Machine-learning estimates, not calculations

samarium(0001) [P6_3/mmc]/AuSn4(001) [Ccce] stack
functional: estimated r²SCAN+rVV10
work of interfacial separation: 2.41 J/m²

Pnma TlAgTe(001) on I41/a SrAu2O4(110)
functional: estimated r²SCAN+rVV10
work of interfacial separation: 1.48 J/m²

cesium peroxide (011) [Immm]/CaZnF4(101) [I4_1/a] stack
functional: estimated r²SCAN+rVV10
work of interfacial separation: 0.56 J/m²

CuZn(110)/sodium tantalate (010) (orthorhombic perovskite structure) interface
functional: estimated r²SCAN+rVV10
remark: this method failed a lab check: a work of adhesion's change between two substrates
work of separation (WoS): 0.62 J/m²